Estimates for ideal, clean interfaces

formula & functional & remark & work of interfacial separation [J m⁻²] \\
\hline
Fm-3m NdS(100) on I4/mcm RbN3(112) & surrogate r2SCAN+rVV10 & this method failed a lab check: work of separation & 0.7 \\
trigonal Sc$_{2}$C (01$\bar{1}$1)/cubic NaF (100) & surrogate r2SCAN+rVV10 & this method failed a lab check: work of separation & 1 \\
Imma BaAg2(011) on Fm-3m TiN(100) & surrogate r2SCAN+rVV10 & - & 0.9 \\
hexagonal PdTe (10$\bar{1}$0)/C49 ZrSi$_{2}$ (021) & surrogate r2SCAN+rVV10 & - & 1.5 \\
hexagonal Ru$_{2}$B$_{3}$ (10$\bar{1}$2)/hexagonal PdTe (10$\bar{1}$1) & surrogate r2SCAN+rVV10 & - & 2.5 \\
B2 TiRe (100)/B$_{27}$-TiB (001) & surrogate r2SCAN+rVV10 & - & 7.9 \\
rhombohedral RhF$_{3}$ (01$\bar{1}$2)/rhombohedral MgB$_{9}$N (0001) & surrogate r2SCAN+rVV10 & - & 2.7 \\